Rough figures, taken from calculations and perturbed at random

Q: What does approximate HSE06 give for the Sc-on-Hf substitution in the first coordination shell of Mg substituting for Hf in monoclinic HfO2 [P21/c]?
A: The binding energy at E_F = the conduction band's bottom is -0.48 eV.

Q: What does approximate HSE06 give for Sc on Si's site next to interstitial O in 4H-SiC?
A: The binding energy of the complex formed via Sc_Si(-1) + O_i(-2) → Sc_Si–O_i(-3) is 0.19 eV.